| formula | symmetry | system | method | remark | result |
|---|---|---|---|---|---|
| Ta$_4$GaN$_2$ (tantalum gallium nitride) | #63 | (1 3 0) face | ML-RPBE | - | E$_{ad}$ of H using RPBE -0.82 eV |
| LaIn$_2$Zn$_6$ intermetallic | #191 | - | ML-r²SCAN | - | elastic shear modulus 27.1 GPa |
| AgGaCr2O8·2H2O | P-1 | - | ML-DD-r2SCANH with spin-orbit coupling | - | predicted bandgap energy 3.67 eV |
| Ag$_5$MnF$_{12}$ (silver manganese fluoride) | #12 | - | ML-HSE06 | - | predicted bandgap energy 0.08 eV |
| Ce (111)/ζ-Fe2N-structured W$_2$C (111) stack | - | - | ML-r2SCAN+rVV10 | this method failed a lab check | interfacial work of separation 3.63 J m⁻² |
| Hf4Al3Zn2Ni15 | P-4m2 | - | ML-r²SCAN | - | electron-phonon resistivity at 300 K 26.5 μΩ cm |
| amorphous gallium-arsenic-selenium (9 at.% Ga, 19 at.% As and 72 at.% Se) | - | - | an ML model of a learned potential | - | density ρ 4.31 g/cm3 |
| Fm-3m HgF2(111) on Pn-3m SiC2N4(100) | - | - | ML-r2SCAN+rVV10 | this method failed a lab check | interfacial work of separation 1.44 J m⁻² |
| KBa2Ga2F11 | I4/mmm | neutral K vacancy, K-rich | ML-r²SCAN | - | formation energy 7.95 eV |
| Sr$_3$ScP$_3$ (strontium scandium phosphide) | #62 | - | ML-r2SCAN+rVV10 | - | m$_e$* 1.01 m0 |
| amorphous Zr-Ta-Hf-Ti-O (cation ratio Zr:Ta:Hf:Ti = 38:26:22:14) | - | - | ML-r2SCAN with HSE06's shift | a learned potential made the glass; this method failed a lab check | predicted band gap energy by the Tauc method 4.50 eV |
| C$_{10}$H$_{24}$Br$_3$HgN | #2 | - | ML-r2SCAN+rVV10 | - | effective mass of holes 6.3 m0 |
| amorphous H44Ga17S39 | - | - | ML-r2SCAN+rVV10 | a learned potential made the glass | elastic modulus (E) 33.8 GPa |
| ZrZn contact to AlP (110) | - | - | ML-r²SCAN | - | interfacial energy per unit area (γ$_{int}$) 0.20 J m⁻² |
| Rb$_9$Li$_3$Ag$_4$O$_4$ (rubidium lithium silver oxide) | #2 | - | ML-r²SCAN | - | elastic shear modulus 7.5 GPa |
| Zn2GeS4 | I-4 | neutral S vacancy, S-rich | ML-r²SCAN | - | formation energy 2.25 eV |
| GeSe monolayer in contact with NiSi$_2$ (111) | - | - | ML-r2SCAN+rVV10 | - | unrelaxed W$_{sep}$ 1.09 J m⁻² |
| double perovskite La$_2$NiTiO$_6$ | - | $\mathrm{Ni_{Ti}}$ defect | ML-HSE06 | further charges may be stable | trap level E$_t$ − E$_v$ (+1/0) 0.14 eV |
| MgZn$_4$S$_5$ (magnesium zinc sulfide) | #156 | - | ML-r2SCAN+rVV10 | - | m$_e$* 0.228 m0 |
| KHg$_2$AlTe$_4$ (potassium mercury aluminum telluride) | #152 | $\mathrm{Hg_{Al}}$ defect | ML-HSE06 | further charges may be stable | trap level E$_t$ − E$_v$ (+1/0) 0.26 eV |
| Fm$\bar{3}$m NaI (100)/F$\bar{4}$3m AgCl (100) heterointerface | - | - | ML-r2SCAN+rVV10 with HSE06 band edges | - | E$_v$(NaI) - E$_v$(AgCl) -0.07 eV |
| In$_3$Fe$_3$Ge$_{12}$Pt$_{11}$ | #160 | - | ML-r²SCAN | - | predicted bandgap energy 0.00 eV |
| MgInSbTe | R3m | Sb on In's site, in the growth that favours it most | ML-r2SCAN+rVV10 with HSE06 band edges | further charges may be stable | midgap formation energy 1.31 eV |
| Li2BaSrSb2 | P-3m1 | (10-12) surface | ML-r²SCAN | - | surface formation energy 0.56 J m⁻² |